Predictions of a model fitted to DFT for known or invented materials (not first-principles results).

- hexagonal PtSn(101̄0)/cubic cadmium selenide (100) interface: ML-r²SCAN+rVV10 with HSE06 band edges (remark: this method failed a lab check) φBn 0.16 eV
- C9H10Se3 [P21]: ML-r²SCAN+rVV10 electron band mass 3.2 m0
- orthorhombic LiZnPO₄·H₂O [Pna2₁, orthorhombic]: ML-r²SCAN+rVV10 hole effective mass mp* 9.4 m0
- CaPdP2O7 [Imma], N on O's site: ML-hybrid DFT (HSE06) (remark: further charges may be stable) ε(0/1-) − Ev 0.94 eV